{"compound": "PrTaO4", "space_group": "P21/c", "method": "ML-r2SCAN", "electronic part of the relative permittivity (ε_el)": 4.68}
{"compound": "Ir20Zn16ZrY3", "space_group": "P-6m2, hexagonal", "method": "ML-r2SCAN", "bare plasma frequency ω_pl [eV]": 3.48}
{"compound": "amorphous indium-germanium-tellurium (50 at.% In, 32 at.% Ge and 18 at.% Te)", "method": "ML-r2SCAN with HSE06's shift", "remark": "a learned potential made the glass; this method failed a lab check", "predicted optical band gap E_g from the Tauc plot [eV]": 0.27}
{"compound": "a-SiO2/a-HfO2 (oxide layer: 75% W + 25% Pb)", "method": "ML-r2SCAN", "remark": "a learned potential made the glass; this method failed a lab check; the HfO2 is largely crystalline", "threshold voltage shift [V]": -0.447}